crystal & space group & system & method & ΔE$_f$ [eV] \\
\hline
BaNi(PO4)2 & C2/m & neutral Ni vacancy, Ni-rich & ML-r2SCAN+U & 7.92 \\
aluminum orthoborate (AlBO$_3$) & P3$_1$21 & neutral oxygen vacancy (VO), at the O-rich extreme & ML-HSE06 & 6.57 \\
Ba$_3$Pt$_2$Zn$_2$As$_4$ & C2/m & neutral arsenic vacancy (VAs), at the As-rich extreme & ML-r²SCAN & 1.58 \\
Zr3Ga & P63/mmc & neutral Zr vacancy, Zr-rich & ML-r²SCAN & 2.11 \\
YSc(BO$_3$)$_2$ & R-3 & neutral oxygen vacancy (VO), at the O-rich extreme & ML-r²SCAN & 6.88 \\
YTi5SeN3 & P-3 & neutral N vacancy, N-rich & ML-r²SCAN & 4.24 \\
Nb$_2$Fe$_3$Ru & R-3m & neutral iron vacancy (VFe), at the Fe-rich extreme & ML-r²SCAN & 2.28 \\
Cs$_2$AsTe$_3$ & P2$_1$/c & neutral cesium vacancy (VCs), at the Cs-rich extreme & ML-r²SCAN & 3.20 \\
Mg2InTaO6 & Fm-3m & neutral Ta vacancy, Ta-rich & ML-r²SCAN & 16.17 \\
VFe$_4$ & I4/m & neutral vanadium vacancy (Vac$_\text{V}$), at the V-rich extreme & ML-r²SCAN & 2.78 \\
Ga$_4$SnO$_4$ & P2$_1$/c & neutral oxygen vacancy (VO), at the O-rich extreme & ML-r2SCAN+rVV10 & 4.29 \\
Li$_4$CePu$_3$S$_8$ & R-3m & neutral sulfur vacancy (VS), at the S-rich extreme & ML-HSE06 & 4.42 \\
AgCd$_3$InTeO$_4$ & Iba2 & neutral silver vacancy (VAg), at the Ag-rich extreme & ML-r2SCAN+rVV10 & 0.44 \\
molybdenum dinitride (MoN$_2$) & R3m & neutral nitrogen vacancy (VN), at the N-rich extreme & ML-r²SCAN & 2.54 \\
ZrSn$_7$O$_{16}$ & Immm & neutral zirconium vacancy (VZr), at the Zr-rich extreme & ML-r²SCAN & 16.46 \\
YAl$_7$O$_{12}$ & R-3 & neutral oxygen vacancy (VO), at the O-rich extreme & ML-r²SCAN & 7.00 \\